{"compound": "Ni₁₈Sb₄PdPt", "space_group": "P4/mmm, tetragonal", "method": "ML-r2SCAN meta-GGA", "Debye temperature [K]": 402}